Estimates for ideal, clean interfaces

Formula, Functional, Remark, Ideal work of separation [J/m²]
ilmenite-structured MgTiO3(10−14)–Zr(0001) interface, estimated r2SCAN+rVV10, this method failed a lab check: a work of adhesion's change between two substrates, 2.06
hexagonal Mo2GaC(10-10) grown on hexagonal Ru2B3(10-10), estimated r2SCAN+rVV10, -, 3.02
R32 Ni3S2(10-11) on Cmcm Ta3N5(001), estimated r2SCAN+rVV10, this method failed a lab check: work of separation, 1.11
bcc W(110) grown on rhombohedral RbSmO2(10-14), estimated r2SCAN+rVV10, this method failed a lab check: work of separation, 1.2
cubic CoAl(110) grown on antifluorite Li2O(111), estimated r2SCAN+rVV10, this method failed a lab check: work of separation, 0.57
Pm-3m ThTe(111) on Pm-3m ScPd3(100), estimated r2SCAN+rVV10, -, 3.38
CsCl-type TlCl(110) grown on orthorhombic PbO(100), estimated r2SCAN+rVV10, -, 0.34
cubic LuRh2(111) grown on hexagonal Na3As(10-10), estimated r2SCAN+rVV10, this method failed a lab check: work of separation, 1.7
Pm-3m ErMg(111) on Cmcm ZrSi(010), estimated r2SCAN+rVV10, -, 2.57
MAX-phase Ti2AlN(10-10) grown on trigonal TiS2(0001), estimated r2SCAN+rVV10, this method failed a lab check: work of separation, 1.4
hexagonal Mn5Ge3(10-10) grown on SiC(110) (F-43m), estimated r2SCAN+rVV10, this method failed a lab check: work of separation, 2.46
cubic Cs2TeCl6(100) grown on trigonal Rb2PtC2(10-10), estimated r2SCAN+rVV10, -, 0.3
rhombohedral BaSnF6(01-12) grown on cubic ZrO2(110), estimated r2SCAN+rVV10, -, 1.65
hexagonal Tm(10-10) grown on hexagonal Ti2AlC(0001), estimated r2SCAN+rVV10, -, 3.01
rock-salt NaI(100) grown on tetragonal PrOI(001), estimated r2SCAN+rVV10, -, 0.16
CsCl-type NdHg(100) grown on cubic ZrIr3(100), estimated r2SCAN+rVV10, -, 4.42
rhombohedral Pd20Te7(01-12) grown on cubic ScSe(100), estimated r2SCAN+rVV10, -, 1.88
cubic LaSb(100) grown on β′-TaRu(101), estimated r2SCAN+rVV10, -, 2.3
α-Ti3SiC2(0001) grown on trigonal Ti3O(10-11), estimated r2SCAN+rVV10, -, 4.45
rutile-structured MgF2(101)–In(101) interface, estimated r2SCAN+rVV10, this method failed a lab check: a work of adhesion's change between two substrates, 0.29
orthorhombic ScGe(111) grown on tetragonal CuGaSe2(103), estimated r2SCAN+rVV10, this method failed a lab check: work of separation, 1.37
NiAl(110) on HfGeO4(001) (scheelite structure), estimated r2SCAN+rVV10, this method failed a lab check: a work of adhesion's change between two substrates, 1.24
Ta-terminated aluminium diboride-structured TaB2(0001)–TiN(001) interface, estimated r2SCAN+rVV10, "this method has passed no lab check, and failed one on pairs that react", 2.78
trigonal Ag2F(10-10) grown on orthorhombic PdSe2(001), estimated r2SCAN+rVV10, this method failed a lab check: work of separation, 0.89